compound, symmetry, case, method, remark, result
Ba7 Mg2 Sb2 Se6, P-3m1, -, ML-r2SCAN+rVV10, -, B0 38 GPa
O2 S2 W1 Zn1, Amm2, H in an interstitial position, ML-hybrid DFT (HSE06), further charges may be stable, acceptor ionization energy (0/-) 1.9 eV
N1 Ta3, R-3c, (10-10) face, ML-DFT (r2SCAN), -, work function φ 3.7 eV
Bi4 Ge4 Ni5 Se6, I4/mmm, (001) face, ML-RPBE, -, adsorption energy of CO calculated with the RPBE functional -0.2 eV
As4 Cd2 Ge1 Si1, I-4, H in an interstitial position, "an ML model of the study of a defect (r2SCAN+rVV10, against HSE06's band edges)", further charges may be stable, ΔEf of the defect at midgap under optimal growth conditions for its formation 1.5 eV
Br3 Cd1 Rb1, Pnma, Ag substitutional on Cd, ML-hybrid DFT (HSE06), further charges may be stable, acceptor ionization energy (0/-) 1.3 eV
β-Al1.25In0.25Ga0.5O3/β-(Al0.75Ga0.25)2O3 heterojunction on β-Al0.5Ga1.5O3(010), -, -, an ML model of a dielectric-dependent hybrid + SOC, this method failed a lab check, valence band step from β-Al1.5Ga0.5O3 to β-Al1.25In0.25Ga0.5O3 0.0 eV
Al5 Ru1, Cmmm, (150) face, ML-DFT (r2SCAN), -, work function φ 4.2 eV